These calculated values have been blurred a little, so none is exact

approximate HSE06 run on fluorite CaF2, F_i interstitial beside Y at a Ca site finished: position of the +1/0 level above the VBM = 1.24 eV
approximate HSE06 run on wurtzite AlN, Si_Al-N_i pair (remark: the host may rearrange around Si_Al–N_i(-2)) finished: thermodynamic 0/-2 level above the valence band = 4.55 eV
approximate HSE06 run on diamond (C), Sn_C substitutional defect paired with the Mg_C substitutional defect at nearest-neighbour distance finished: E(0/-1) − E_VBM = 4.57 eV
approximate HSE06 run on rock-salt MgO, Ga_Mg-Li_Mg pair finished: thermodynamic charge transition level (+1/0) from the valence band = 0.41 eV
approximate HSE06 run on 2H-WS2 [P63/mmc], N-on-S substitution next to substitutional C on the S site (remark: C_S–N_S(-2) has its parts in two layers; C_S–N_S(-3) has its parts in two layers; at or just beyond a band edge in HSE06) finished: transition level above valence band (-2/-3) = 1.14 eV
approximate HSE06 run on alpha-GaN, complex of B substituting for Ga and Cd in place of one Ga atom finished: ε(+1/0) − E_V = -0.15 eV
approximate HSE06 run on 4H-SiC, interstitial N next to the Ti_Si substitutional defect (remark: Ti_Si–N_i can rearrange into a lower defect) finished: thermodynamic charge transition level (+2/+1) from the valence band = 0.46 eV
approximate HSE06 run on zircon, ZrSiO4, first-neighbour pair formed by F substituting for O and F at a site normally held by O (remark: the host may rearrange around F_O–F_O(-1)) finished: thermodynamic charge transition level (-1/-2) from the valence band = 6.06 eV
approximate HSE06 run on Si-I, gold substituting for silicon paired with interstitial oxygen finished: ε(0/-1) above the valence band maximum = 0.34 eV
approximate HSE06 run on bixbyite In2O3, calcium at an indium site finished: transition level above valence band (0/-1) = 0.86 eV
approximate HSE06 run on zinc-blende GaAs, H at an interstitial site in the first coordination shell of the Mg-on-Ga substitution finished: transition level for 0/-2 relative to the VBM = 0.96 eV
approximate HSE06 run on zinc-blende AlAs, Te at a site normally held by As in the first coordination shell of Te on the As sublattice (remark: the host may rearrange around Te_As–Te_As(0)) finished: +2/0 thermodynamic level (from VBM) = 1.86 eV